Estimates, from a fitted model

# ML-estimated compression modulus [GPa]; ML-estimated Debye temperature [kelvin]
Pd₂Zr, 151 239
MgCr2SnSb2O14, 49.0 361
Cu₂Mn₃Cs₂O₁₂, 23.1 207
Ru₃La₂Ba₃O₁₄, 109 358
LaRu₄P₁₁.₄O₀.₆, 175 555
Co3Te2Tl [I4132], 54 188
BiInTe₃, 33.3 149
Cu0.392Ni0.588Mg0.01Ca0.01CO3, 107 532
RbAlOs2SeO8, 50 294
FeCd₂H₆, 59 341
NiCo5Se8, 95 302
Mn₆Mg₃Sr₃P₈, 59 354
GeAsO₃ [R3̄, #148], 29.7 313
Zr3Y2N6, 178 563
Bi₂Cu₂ZnO₆, 72 277
NbCrC₂, 288 744
Sr0.9Ca0.1TiO3, 170 528
Sr₂Ge₂Cu₂CoO₂, 81 293
Ga₆Nb, 87 318
Mg₀.₉Sb₀.₁, 37.6 324
Ir₂Al₂O₇ [Fd3̄m, #227], 259 528
CeCl₃O₁₀, 24.0 248
GeBrCl, 17.3 156
La₂Hf₀.₂₇Zr₁.₇₃O₇, 164 495